Estimates for ideal, clean interfaces

zirconium oxysulfide (110) (P2_13) on top of tin dioxide (100) (P4_2/mnm) / ML-estimated r²SCAN+rVV10 / ideal work of separation: 1.28 J/m2
strontium(10-11) (P6_3/mmc) on top of cobalt distannide (100) (I4/mcm) / ML-estimated r²SCAN+rVV10 / ideal work of separation: 2.21 J/m2
Im-3 CoSb3(110) on I-42d ZnGeP2(110) / ML-estimated r²SCAN+rVV10 / ideal work of separation: 1.17 J/m2
TmAu(100) (Pm-3m) on top of magnesium cyanamide (01-12) (R-3m) / ML-estimated r²SCAN+rVV10 (remark: this method failed a lab check: work of separation) / ideal work of separation: 1.1 J/m2
Pm-3m Ti3InN(100) on Pmn21 AgCd2GaS4(100) / ML-estimated r²SCAN+rVV10 (remark: this method failed a lab check: work of separation) / ideal work of separation: 2.01 J/m2
Pm-3m HoTl(100) on R-3c LaCuO3(01-12) / ML-estimated r²SCAN+rVV10 / ideal work of separation: 6.57 J/m2
Cmmm BiTi8O7(010) on P-3m1 CaZn2As2(10-11) / ML-estimated r²SCAN+rVV10 (remark: this method failed a lab check: work of separation) / ideal work of separation: 0.84 J/m2
PdGa(110) (P2_13) on top of trinickel phosphide (110) (I-4) / ML-estimated r²SCAN+rVV10 / ideal work of separation: 2.55 J/m2
chrome carbide (001) (Pnma) on top of silver(III) oxide (010) (Fdd2) / ML-estimated r²SCAN+rVV10 (remark: this method failed a lab check: work of separation) / ideal work of separation: 7.57 J/m2
yttrium monosilicide (010) (Cmcm) on top of zinc sulfide (10-10) (P6_3mc) [4H polytype] / ML-estimated r²SCAN+rVV10 (remark: this method failed a lab check: work of separation) / ideal work of separation: 1.59 J/m2
gallium(010)–tin dioxide (110) interface / ML-estimated r²SCAN+rVV10 (remark: this method failed a lab check: a work of adhesion's change between two substrates) / ideal work of separation: 1.72 J/m2
Ta6S(10-1) (C2/c) on top of calcium pyroniobate (110) (Fd-3m) / ML-estimated r²SCAN+rVV10 (remark: this method failed a lab check: work of separation) / ideal work of separation: 1.42 J/m2
TmAu(100) (Pm-3m) on top of TaMoN(001) (P4/nmm) / ML-estimated r²SCAN+rVV10 / ideal work of separation: 2.45 J/m2
P42/mnm MnO2(110) on Pnnm RuP2(101) / ML-estimated r²SCAN+rVV10 / ideal work of separation: 2.25 J/m2
iron diphosphide (001) (Pnnm) on top of platinum tetrafluoride (110) (Fdd2) / ML-estimated r²SCAN+rVV10 / ideal work of separation: 1.85 J/m2
tantalum tetratelluride (100) (P4/mcc) on top of tantalum(100) (Im-3m) / ML-estimated r²SCAN+rVV10 / ideal work of separation: 2.92 J/m2
zinc(0001)–yttrium fluoride (111) interface / ML-estimated r²SCAN+rVV10 (remark: this method failed a lab check: a work of adhesion's change between two substrates) / ideal work of separation: 0.35 J/m2
rhodium silicide (110) (P2_13) on top of copper disulfide (110) (Pa-3) / ML-estimated r²SCAN+rVV10 / ideal work of separation: 1.59 J/m2
C2/m Ni3Sn4(001) on Fm-3m VN(100) / ML-estimated r²SCAN+rVV10 / ideal work of separation: 1.6 J/m2
I4/mcm Cr5B3(112) on R-3m CaUO4(01-12) / ML-estimated r²SCAN+rVV10 (remark: this method failed a lab check: work of separation) / ideal work of separation: 2.77 J/m2
P42/mnm MnO2(101) on P42/mnm TiO2(101) / ML-estimated r²SCAN+rVV10 / ideal work of separation: 3.06 J/m2
I4/mcm Zr2Ni(110) on Fm-3m BaO(100) / ML-estimated r²SCAN+rVV10 (remark: this method failed a lab check: work of separation) / ideal work of separation: 1.82 J/m2
TiN(001) on Al-ended Ti3AlC2(0001) (312 MAX structure) / ML-estimated r²SCAN+rVV10 (remark: this method has passed no lab check, and failed one on pairs that react) / ideal work of separation: 1.43 J/m2
Zr5Te4(110) (I4/m) on top of indium fluoride (01-12) (R-3c) / ML-estimated r²SCAN+rVV10 (remark: this method failed a lab check: work of separation) / ideal work of separation: 1.05 J/m2
hafnium digermanide (001) (Cmcm) on top of copper tantalum sulfide (100) (P-43m) / ML-estimated r²SCAN+rVV10 (remark: this method failed a lab check: work of separation) / ideal work of separation: 1.19 J/m2
niobium monoboride (010) (Cmcm) on top of Ti4O5(100) (I4/m) / ML-estimated r²SCAN+rVV10 / ideal work of separation: 3.14 J/m2
PaIr3(110) (Pm-3m) on top of hafnium digermanide (010) (Cmcm) / ML-estimated r²SCAN+rVV10 / ideal work of separation: 4.14 J/m2
NbPd3(112) (I4/mmm) on top of Zr3AlN(001) (Cmcm) / ML-estimated r²SCAN+rVV10 / ideal work of separation: 3.68 J/m2
barium trisulfide (001) (P-42_1m) on top of KHoS2(0001) (R-3m) / ML-estimated r²SCAN+rVV10 / ideal work of separation: 0.31 J/m2
P-3m1 ZrS2(0001) on Fm-3m BaF2(111) / ML-estimated r²SCAN+rVV10 / ideal work of separation: 0.25 J/m2
P6/mmm NbAu2(10-11) on P-31m CdAs2O6(10-10) / ML-estimated r²SCAN+rVV10 (remark: this method failed a lab check: work of separation) / ideal work of separation: 2.69 J/m2
Pd7Se4(010) (P2_12_12) on top of SrSn(010) (Cmcm) / ML-estimated r²SCAN+rVV10 / ideal work of separation: 1.87 J/m2